# A fitted model's guesses for known or invented materials (not simulated directly)

crystal & symmetry & system & theory & remark & transition level above valence band (0/-1) [eV] \\
\hline
ordered InAs₀.₅P₀.₅ & I4̄2d & magnesium atom occupying an indium lattice site & ML-r²SCAN+rVV10 with HSE06 band edges & further charges may be stable & 0.02 \\